Estimates, from a fitted model

Table. ML-estimated band gap [eV].
Imma LiAl₀.₇₅In₀.₂₅B₁₄: 1.7
CuFeGe₅O₁₅Pr₂: 2.9
AlCl₀.₉Br₂.₁O₉: 5.7
Hg0.92Cd0.08S: 1.3
Nd₂Mg₆Al₄O₁₅: 6.2
Sr₂YNO₆: 3.6
Dy(AgS)₃: 1.7
Cu1.8Ag0.2ZnSnS4: 1.5
BaGa₂GePb₂S₈: 2.5
KSc₂BeF₉: 9.1
Fm3̄m EuBr₂: 3.5
RbZn2Fe0.7B0.3Br2O3: 3.2
InGe₀.₂₁N₀.₇₉: 0.8
Ia3̄ Tm₀.₇₉In₁.₂₁O₃: 3.7
Sr₂TeO₅: 4.0
Rb₂PtBr₆: 1.8